Machine-learning estimates, not calculations

Task: estimate the ML-estimated r²SCAN+rVV10 result for AlInN2 (100) [wurtzite (11-20)] with a Na (111) overlayer (remark: this method failed a lab check: work of separation).
Answer: work of separation 1.2 J m⁻²

Q: What does ML-estimated r²SCAN+rVV10 give for LaRu2 (111) with a LaBi (100) overlayer?
A: The work of separation is 1.4 J m⁻².

Q: What does ML-estimated r²SCAN+rVV10 give for Hf(0001) on SrO-ended SrTiO3(001) (cubic perovskite structure) (remark: this method failed a lab check: a work of adhesion's change between two substrates)?
A: The work of separation is 1.5 J m⁻².

Task: estimate the ML-estimated r²SCAN+rVV10 result for MoN (11-20) with a LaPt2 (111) overlayer.
Answer: work of separation 3.5 J m⁻²

Task: estimate the ML-estimated r²SCAN+rVV10 result for Ce (001) on a Ca-terminated CaSnO3 (010) (orthorhombic perovskite structure) substrate (remark: this method failed a lab check: a work of adhesion's change between two substrates).
Answer: work of separation 1.6 J m⁻²

Task: estimate the ML-estimated r²SCAN+rVV10 result for ZnTe (111)A with a BaAgSb (0001) overlayer.
Answer: work of separation 0.4 J m⁻²

Task: estimate the ML-estimated r²SCAN+rVV10 result for IrSi (101) with a NdSb (100) overlayer.
Answer: work of separation 1.8 J m⁻²

Task: estimate the ML-estimated r²SCAN+rVV10 result for Pnnm NiSb2(010) on Fm-3m NdTe(100).
Answer: work of separation 1.1 J m⁻²

Q: What does ML-estimated r²SCAN+rVV10 give for KMgF3 (100) with a Ti9Se2 (010) overlayer (remark: this method failed a lab check: work of separation)?
A: The work of separation is 0.5 J m⁻².

Task: estimate the ML-estimated r²SCAN+rVV10 result for PdCoO2 (01-12) with a Nb2C (011) overlayer.
Answer: work of separation 2.8 J m⁻²

Q: What does ML-estimated r²SCAN+rVV10 give for BeTe (110) with a Pd5B2 (100) overlayer (remark: this method failed a lab check: work of separation)?
A: The work of separation is 1.3 J m⁻².

Q: What does ML-estimated r²SCAN+rVV10 give for Zn (0001) with a Sc5Ge3 (0001) overlayer?
A: The work of separation is 2.2 J m⁻².

Task: estimate the ML-estimated r²SCAN+rVV10 result for Pm-3m FeRh(110) on I4/mmm La2BiO2(103).
Answer: work of separation 1.8 J m⁻²

Task: estimate the ML-estimated r²SCAN+rVV10 result for I4/m Ti5Te4(110) on I4/mmm MoSi2(001).
Answer: work of separation 1.4 J m⁻²

Q: What does ML-estimated r²SCAN+rVV10 give for NaCl (110) with a KHgF3 (110) overlayer?
A: The work of separation is 0.6 J m⁻².

Task: estimate the ML-estimated r²SCAN+rVV10 result for Cmc21 Ge2ON2(100) on Cmcm Sr2Ta2O7(010).
Answer: work of separation 0.9 J m⁻²

Q: What does ML-estimated r²SCAN+rVV10 give for YPt2 (100) with a NbIr3 (110) overlayer?
A: The work of separation is 4.2 J m⁻².

Q: What does ML-estimated r²SCAN+rVV10 give for Nb2Se (100) with an Ir3Si (101) overlayer?
A: The work of separation is 3.2 J m⁻².

Task: estimate the ML-estimated r²SCAN+rVV10 result for Ba3P4 (100) with a NdGa2 (10-12) overlayer (remark: this method failed a lab check: work of separation).
Answer: work of separation 1.6 J m⁻²

Task: estimate the ML-estimated r²SCAN+rVV10 result for Sr (001) on a Mo2N (001) (anti-anatase structure) substrate (remark: this method has passed no lab check, and failed one on pairs that react).
Answer: work of separation 1.6 J m⁻²

Task: estimate the ML-estimated r²SCAN+rVV10 result for HfSi (210) with an YbSi2 (10-11) overlayer.
Answer: work of separation 1.8 J m⁻²

Task: estimate the ML-estimated r²SCAN+rVV10 result for PbSe (110) with a cubic NbN (100) overlayer (remark: this method failed a lab check: work of separation).
Answer: work of separation 1.1 J m⁻²

Q: What does ML-estimated r²SCAN+rVV10 give for trigonal SiO2 (01-11) with a V3Si (100) overlayer (remark: this method failed a lab check: work of separation)?
A: The work of separation is 2.3 J m⁻².

Q: What does ML-estimated r²SCAN+rVV10 give for RbLaS2 (10-14) with an AlInAs2 (100) [zincblende (110)] overlayer?
A: The work of separation is 0.7 J m⁻².